compound & functional & remark & Young's modulus (Y) [GPa] \\
\hline
amorphous Al73Fe27 oxide & ML-r²SCAN+rVV10 & a learned potential made the glass & 145 \\
a-Al$_2$O$_3$–TiO$_2$–HfO$_2$ (35.1 mol% Al$_2$O$_3$, 33.8 mol% TiO$_2$, 31.1 mol% HfO$_2$) & ML-r²SCAN+rVV10 & a learned potential made the glass & 148 \\
a-HfO$_2$–Sc$_2$O$_3$–ZrO$_2$–TiO$_2$ (54.7 mol% HfO$_2$, 16.3 mol% Sc$_2$O$_3$, 23.3 mol% ZrO$_2$, 5.8 mol% TiO$_2$) & ML-r²SCAN+rVV10 & a learned potential made the glass & 142 \\
Fe$_{50}$Ta$_{21}$Si$_{14}$B$_{15}$ metallic glass (at.%) & ML-r²SCAN & a learned potential made the glass; the modulus is about 15% above a fully relaxed glass's & 178 \\
amorphous As20Te64Se7S9 & ML-r²SCAN+rVV10 & a learned potential made the glass & 18.5 \\
a-Sc$_2$O$_3$–TeO$_2$–Ga$_2$O$_3$ (32.6 mol% Sc$_2$O$_3$, 55.1 mol% TeO$_2$, 12.3 mol% Ga$_2$O$_3$) & ML-r²SCAN+rVV10 & a learned potential made the glass & 77 \\
a-ZrO$_2$–Nb$_2$O$_5$–TiO$_2$ (59.8 mol% ZrO$_2$, 14.9 mol% Nb$_2$O$_5$, 25.3 mol% TiO$_2$) & ML-r²SCAN+rVV10 & a learned potential made the glass & 119 \\
a-Zr$_{31}$Si$_{35}$B$_{34}$ (at.%) & ML-r²SCAN & a learned potential made the glass; the modulus is about 15% above a fully relaxed glass's & 166 \\